Values estimated by a neural network (not simulated directly)

crystal	symmetry	method	formation energy [eV/atom]
Ba₉Ag₂Pd₅₂Pt	P6₃mc	ML-r²SCAN	-0.30